formula	method	remark	result
In0.1875Ga0.8125As/GaP on GaAs(001)	ML-HSE06 with spin–orbit coupling	this method failed a lab check	valence band offset (In₀.₁₈₇₅Ga₀.₈₁₂₅As relative to GaP) 0.4 eV
In₀.₁₈₇₅Al₀.₆₂₅Ga₀.₁₈₇₅N/Ga₀.₁₂₅Al₀.₈₇₅N on AlN(0001)	ML-HSE06 with spin–orbit coupling	this method failed a lab check	valence band offset (In₀.₁₈₇₅Al₀.₆₂₅Ga₀.₁₈₇₅N relative to Al₀.₈₇₅Ga₀.₁₂₅N) 0.6 eV
Ge₀.₄₃₇₅Si₀.₅₆₂₅/Ge₀.₅Si₀.₅ on Si(001)	ML-HSE06 with spin–orbit coupling	this method failed a lab check	valence band offset (Si₀.₅₆₂₅Ge₀.₄₃₇₅ relative to Si₀.₅Ge₀.₅) -0.1 eV
In₀.₀₆₂₅Al₀.₉₃₇₅As₀.₃₁₂₅P₀.₆₈₇₅/In₀.₂₅Ga₀.₇₅As₀.₁₂₅P₀.₈₇₅ on GaAs(110)	ML-HSE06 with spin–orbit coupling	this method failed a lab check	valence band offset (In₀.₀₆₂₅Al₀.₉₃₇₅As₀.₃₁₂₅P₀.₆₈₇₅ relative to In₀.₂₅Ga₀.₇₅As₀.₁₂₅P₀.₈₇₅) -0.4 eV
Al0.6875Ga0.3125As0.5P0.5/In0.9375Al0.0625P on GaAs(110)	ML-HSE06 with spin–orbit coupling	this method failed a lab check	valence band offset (Al₀.₆₈₇₅Ga₀.₃₁₂₅As₀.₅P₀.₅ relative to In₀.₉₃₇₅Al₀.₀₆₂₅P) -0.3 eV
In0.6875Al0.3125As0.5625Sb0.4375/In0.625Al0.375As0.5Sb0.5 on InAs(001)	ML-HSE06 with spin–orbit coupling	this method failed a lab check	valence band offset (In₀.₆₈₇₅Al₀.₃₁₂₅As₀.₅₆₂₅Sb₀.₄₃₇₅ relative to In₀.₆₂₅Al₀.₃₇₅As₀.₅Sb₀.₅) 0.0 eV
Al₀.₉₃₇₅In₀.₀₆₂₅As/Ga₀.₈₁₂₅Al₀.₁₈₇₅As on GaAs(110)	ML-HSE06 with spin–orbit coupling	this method failed a lab check	valence band offset (In₀.₀₆₂₅Al₀.₉₃₇₅As relative to Al₀.₁₈₇₅Ga₀.₈₁₂₅As) -0.4 eV
Ge/ZnTe₀.₁₈₇₅Se₀.₈₁₂₅ on GaAs(001)	ML-HSE06 with spin–orbit coupling	this method failed a lab check	valence band offset (Ge relative to ZnSe₀.₈₁₂₅Te₀.₁₈₇₅) 1.1 eV
GaSb₀.₃₁₂₅P₀.₆₈₇₅/GaSb₀.₉₃₇₅As₀.₀₆₂₅ on GaSb(001)	ML-HSE06 with spin–orbit coupling	this method failed a lab check	valence band offset (GaP₀.₆₈₇₅Sb₀.₃₁₂₅ relative to GaAs₀.₀₆₂₅Sb₀.₉₃₇₅) -0.1 eV
AlSb₀.₃₁₂₅As₀.₆₈₇₅/Al₀.₆₈₇₅In₀.₃₁₂₅P on GaAs(001)	ML-HSE06 with spin–orbit coupling	this method failed a lab check	valence band offset (AlAs₀.₆₈₇₅Sb₀.₃₁₂₅ relative to In₀.₃₁₂₅Al₀.₆₈₇₅P) 0.9 eV
Cd₀.₁₈₇₅Zn₀.₈₁₂₅Se/Zn₀.₉₃₇₅Hg₀.₀₆₂₅Se on AlAs(001)	ML-HSE06 with spin–orbit coupling	this method failed a lab check	valence band offset (Zn₀.₈₁₂₅Cd₀.₁₈₇₅Se relative to Hg₀.₀₆₂₅Zn₀.₉₃₇₅Se) 0.0 eV
In0.375Ga0.625As/In0.8125Ga0.1875As on GaAs(001)	ML-HSE06 with spin–orbit coupling	this method failed a lab check	valence band offset (In₀.₃₇₅Ga₀.₆₂₅As relative to In₀.₈₁₂₅Ga₀.₁₈₇₅As) -0.1 eV